Approximate values from a learned model for real and hypothetical materials.

We ran ML-DFT-HSE06 on the (001) surface of Sr4GeN4 (space group P21/c) (from the bulk band edges) and found that its ionization energy is 2.20 eV.

We ran ML-r2SCAN+rVV10 with HSE06 band edges on the Rh(111)–CeO$_2$(111) interface and found that its electron barrier is 0.90 eV.

When the (100) surface of Ni4OF6 (space group P4/mbm) (from the bulk band edges) is calculated with ML-r2SCAN+U, the ionization energy is 7.59 eV.

We ran ML-DFT-r2SCAN on amorphous As66La34 oxide (remark: a learned potential made the glass) and found that its estimated gap with tail states is 3.65 eV.

When CsScCoSiS$_4$ (space group Cmcm) is calculated with ML-r2SCAN+rVV10, the hole mass is 3.4 m_e.

When a ZrH contact to GaN(000-1) is calculated with ML-DFT-r2SCAN, the interface energy is -1.57 J/m².

We ran ML-r2SCAN+rVV10 on monolayer Sb2Te3 on Co(0001) and found that its unrelaxed work of separation is 1.46 J/m².

We ran ML-DFT-r2SCAN on MgLa$_3$VO$_8$ (space group Cmcm) and found that its hole mass is 2.49 m_e.